Output of a DFT surrogate for materials that may not exist:

Calculations on Al0.375Ga0.625As/In0.3125Al0.6875P on In0.175Ga0.825As(001) with ML-HSE06 + spin-orbit coupling (remark: this method failed a lab check) yield a conduction band lineup (In0.3125Al0.6875P measured from Al0.375Ga0.625As) of -0.3 eV. With ML-HSE06, we obtain for Gd incorporated on the Al sublattice in aluminum antimonide [P6_3mc, hexagonal] (remark: further charges may be stable; 4f levels left out) a charge-state transition level (+/0) referenced to the VBM of 0.0 eV. Calculations on LiMn2SbO6 [R3] with ML-r2SCAN+U (remark: without LO-TO splitting) yield a highest Γ-point phonon frequency of 648 cm⁻¹. With ML-r2SCAN+rVV10, we obtain for Se0.39Te0.35Sb0.19Ge0.07 glass (remark: a learned potential made the glass) a mass density ρ_m of 5.2 g/cm³. Calculations on FeB4 on ZnO(000-1) with ML-r2SCAN with HSE06 band edges (remark: this method failed a lab check) yield an n-type barrier height of -0.3 eV. Calculations on Ba2Mn9V3Sb4Pd22 [P-42m] with ML-HSE06 yield a predicted VBM–CBM gap of 0.0 eV. Calculations on the (10-10) surface of EuTa2O6 [P-31m] (from the bulk band edges) with ML-r2SCAN yield a valence band maximum below the vacuum level of 3.0 eV. Calculations on TiCs2As2 [Ibam, orthorhombic] with ML-r2SCAN+rVV10 yield a conduction-band effective mass of 1.5 m_0. Calculations on La0.77Al0.23Ox glass with ML-r2SCAN+rVV10 (remark: a learned potential made the glass) yield a mass density ρ_m of 5.7 g/cm³. Calculations on the (001) surface of Sr2BiF [P21/c] with ML-r2SCAN yield a valence band maximum below the vacuum level of 3.1 eV. With an ML model of the study of adsorption in HSE06+D4 (starting from r2SCAN's structures), we obtain for a (10-10)-oriented Bi2IrHf6 surface [P-62m, hexagonal] a ΔE_H* (HSE06+D4) of -1.5 eV. Calculations on interstitial O diffusion in WPaK2O6 [Fm-3m, cubic] (path: the easiest) with ML-r2SCAN+rVV10 on a learned potential's paths yield a migration barrier of 0.7 eV. With ML-r2SCAN, we obtain for the (100) surface of Li2O [P42/mnm] a valence band maximum below the vacuum level of 4.0 eV. Calculations on zinc indate [C2, monoclinic] with ML-r2SCAN yield a r2SCAN electronic dielectric constant of 4.4. With ML-r2SCAN with HSE06's shift, we obtain for Al0.41Te0.36Sb0.23 glass (remark: a learned potential made the glass; this method failed a lab check) a predicted optical gap E_opt from Tauc extrapolation of 1.1 eV. With ML-r2SCAN, we obtain for K2TiTeO6 [R3] a conduction-band effective mass of 1.1 m_0. With ML-r2SCAN+rVV10 with HSE06 band edges, we obtain for a Cmcm TaB (001) contact on P6_3mc AlN (0001)B, lattice match 2 (remark: this method failed a lab check) an n-type barrier height of 2.0 eV. With ML-r2SCAN, we obtain for a (001)-oriented PdBa3P surface [P2_1/c, monoclinic] an electron work function of 2.2 eV. With ML-r2SCAN+rVV10, we obtain for a (001)-oriented Sr2SiTe2Se2 surface [P2_1/m, monoclinic] (from the bulk band edges) a valence band maximum below the vacuum level of 3.8 eV. With ML-HSE06, we obtain for TaNbMgO6 [P4_2nm, tetragonal] a predicted VBM–CBM gap of 4.1 eV. With ML-r2SCAN+rVV10 with HSE06 band edges, we obtain for P4/mmm K2PtCl4 (100) grown on F-43m CuCl (100) a valence band lineup (K2PtCl4 measured from CuCl) of -0.9 eV. Calculations on P-3m1 SrMg2Sb2 (0001) grown on I222 Ag2BaSnSe4 (100) with ML-r2SCAN+rVV10 with HSE06 band edges yield a valence band lineup (SrMg2Sb2 measured from Ag2BaSnSe4) of 0.1 eV. Calculations on Mo2VO5 [C2/c, monoclinic] with ML-r2SCAN+U yield a shear modulus of 74 GPa. Calculations on La0.67Ti0.19Al0.14O1.59 glass with ML-r2SCAN+rVV10 (remark: a learned potential made the glass) yield an energy of formation from the elements of -3.6 eV atom⁻¹.